Surrogate-model predictions

crystal & method & remark & work of separation [J m-2] \\
\hline
P63/mmc SrCuAs(0001) on P-3m1 SnSe2(0001) & ML-r2SCAN+rVV10 & - & 0.79 \\
L12 CuAu3(110)/hexagonal niobium diboride (0001) & ML-r2SCAN+rVV10 & - & 3.85 \\
Fm-3m ScSe(100) on Pm-3m KZnF3(110) & ML-r2SCAN+rVV10 & this method failed a lab check: work of separation & 1.32 \\
Pt3Sn(111) on top of tungsten disilicide (001) (molybdenum disilicide structure) & ML-r2SCAN+rVV10 & this method has passed no lab check, and failed one on pairs that react & 3.56 \\
yttrium(0001) on top of Si-terminated pentatungsten trisilicide (110) (W5Si3 structure) & ML-r2SCAN+rVV10 & this method has passed no lab check, and failed one on pairs that react & 3.09 \\
CsCl-type thorium monotelluride (110)/cubic beryllium sulfide (110) & ML-r2SCAN+rVV10 & this method failed a lab check: work of separation & 0.64 \\
Pnma Ni2Si(001) on R-3 SbI3(10-11) & ML-r2SCAN+rVV10 & this method failed a lab check: work of separation & 1.26 \\
cubic ruthenium aluminide (111)/trigonal CaMg2Sb2(10-11) & ML-r2SCAN+rVV10 & this method failed a lab check: work of separation & 2.44 \\
W(110) on Pb-ended PbTiO3(100) (tetragonal perovskite structure) & ML-r2SCAN+rVV10 & this method failed a lab check: a work of adhesion's change between two substrates & 1.29 \\
hexagonal tungsten disulfide (0001)/orthorhombic RuGa2(001) & ML-r2SCAN+rVV10 & - & 0.66 \\
hexagonal zirconium(10-10)/orthorhombic Ru4Si3(001) & ML-r2SCAN+rVV10 & - & 4.55 \\
copper(111) on top of Al-terminated Ti2AlN(0001) (211 MAX structure) & ML-r2SCAN+rVV10 & this method has passed no lab check, and failed one on pairs that react & 3.3 \\
orthorhombic nickel germanide (001)/CsCl-type NdCd(110) & ML-r2SCAN+rVV10 & - & 2.42 \\
Pm-3m ThRh3(111) on Pm-3m CoGa(111) & ML-r2SCAN+rVV10 & - & 3.95 \\
orthorhombic barium bromide (100)/tetragonal potassium tetrachloroplatinate (001) & ML-r2SCAN+rVV10 & - & 0.14 \\
I-4 Ni3P(110) on Pa-3 PdAs2(100) & ML-r2SCAN+rVV10 & - & 1.99 \\
NiAs-type rhodium monotelluride (10-10)/rock-salt lutetium nitride (100) & ML-r2SCAN+rVV10 & this method failed a lab check: work of separation & 0.76 \\
Fm-3m Cu(110) on Fm-3m Ni(111) & ML-r2SCAN+rVV10 & - & 3.38 \\
Pm-3m NbIr3(100) on I-43m Li3NbO4(100) & ML-r2SCAN+rVV10 & this method failed a lab check: work of separation & 1.57 \\
Pm-3n Nb3Au(100) on R-3m SrSn2As2(0001) & ML-r2SCAN+rVV10 & - & 2.08 \\
cubic cesium hexachloroplatinate (110)/orthorhombic barium iodide (101) & ML-r2SCAN+rVV10 & - & 0.23 \\
orthorhombic YGe3(001)/cubic sodium sulfide (111) & ML-r2SCAN+rVV10 & this method failed a lab check: work of separation & 0.55 \\
P2/c ScTaO4(110) on Fd-3m La2Sn2O7(100) & ML-r2SCAN+rVV10 & - & 1.36 \\
tetragonal tungsten monoboride (112)/cubic rubidium calcium fluoride (100) & ML-r2SCAN+rVV10 & this method failed a lab check: work of separation & 1 \\
tetragonal tin(110)/CsCl-type thallium chloride (110) & ML-r2SCAN+rVV10 & this method failed a lab check: work of separation & 0.4 \\
scheelite-type CaZnF4(101)/cubic gallium phosphide (110) & ML-r2SCAN+rVV10 & - & 1.11 \\
monoclinic Pt3Si(110)/β-Ta2N(11-2-1) & ML-r2SCAN+rVV10 & - & 4.17 \\
CrB-type nickel monoboride (111)/hexagonal Sc5Ge3(10-10) & ML-r2SCAN+rVV10 & - & 3.17 \\
Fm-3m PbTe(100) on Fm-3m CrN(100) & ML-r2SCAN+rVV10 & - & 0.75 \\
CsCl-type HoHg(100)/B2 VTc(111) & ML-r2SCAN+rVV10 & - & 3.79 \\
tetragonal manganese(II) fluoride (100)/cubic scandium fluoride (110) & ML-r2SCAN+rVV10 & - & 0.93 \\
2H-AgAlO2(10-10)/cubic cesium bromide (110) & ML-r2SCAN+rVV10 & - & 0.52 \\